Task: estimate the ML-r2SCAN+rVV10 result for the (21̄1̄3) face of rhombohedral SbGeTe₃ in R3̄.
Answer: ionization potential 4.9 eV

Q: What does ML-r2SCAN meta-GGA give for KSrBiHfO6 in F-43m?
A: The electron effective mass is 0.4 mₑ.

Task: estimate the ML model of a learned potential result for amorphous Ge20Sb7S31Te42.
Answer: mass density (ρ) 4.4 g/cm³

Task: estimate the ML-r2SCAN with hybrid band edges result for amorphous Ge0.9Al0.1N1.3 on GaN (remark: a learned potential made the glass; this method failed a lab check).
Answer: conduction-edge offset (Ge₀.₉Al₀.₁N₁.₃ relative to GaN) 0.5 eV

Task: estimate the ML-r2SCAN meta-GGA result for orthorhombic RbSr₂TaO₅ in Immm.
Answer: hole mass 5 mₑ

Task: estimate the ML-r2SCAN+rVV10 result for monoclinic CuGaZrTe₃ in P2₁/m.
Answer: heat of formation -0.6 eV/atom

Q: What does ML-r2SCAN+D3 give for As₂₃Ge₁₀Te₅₉Se₈ glass (remark: a learned potential made the glass)?
A: The estimated energy gap excluding band tails is 1.0 eV.

Q: What does ML-r2SCAN meta-GGA give for the (112̄1) face of hexagonal SrAu₅ in P6/mmm?
A: The specific surface energy is 0.8 J/m^2.

Q: What does ML-r2SCAN with HSE06 band edges give for a RhBi contact on GaN(101̄0) (remark: this method failed a lab check)?
A: The n-type Schottky barrier height is 1.4 eV.

Task: estimate the ML-r2SCAN+U result for triclinic Rb₃Tl₂VWCl₄F₈ in P1̄.
Answer: hole mass 16 mₑ

Task: estimate the ML-r2SCAN meta-GGA result for AuSb on amorphous HfO2 (remark: a learned potential made the glass; this method failed a lab check).
Answer: effective work function (EWF) 4.6 eV

Task: estimate the ML-HSE06 with spin–orbit coupling result for an AlGaSb (Al fraction 0.125)/Al₀.₅Ga₀.₅As₀.₁₂₅Sb₀.₈₇₅ heterostructure, coherently strained to (001)-oriented GaAs₀.₂₅Sb₀.₇₅ (remark: this method failed a lab check).
Answer: barrier height for holes going from Al₀.₁₂₅Ga₀.₈₇₅Sb to Al₀.₅Ga₀.₅As₀.₁₂₅Sb₀.₈₇₅ 0.3 eV

Task: estimate the ML-r2SCAN+rVV10 result for the (110) face of monoclinic CsBiO₂ in C2/c.
Answer: ionization potential 3.5 eV

Task: estimate the ML-r2SCAN+rVV10 result for Co at infinite dilution in rhombohedral bismuth (Bi) in R3̄m.
Answer: solution enthalpy referenced to the pure solute element 2.3 eV

Q: What does ML-r2SCAN meta-GGA give for orthorhombic CsH₂F₃ in P2₁2₁2₁?
A: The heat of formation is -2.2 eV/atom.

Q: What does ML-r2SCAN meta-GGA give for amorphous SiO2/HfO2 with an oxide layer of 50% Li and 50% Ta (remark: a learned potential made the glass; this method failed a lab check; the HfO2 is largely crystalline)?
A: The Vt shift is -0.63 V.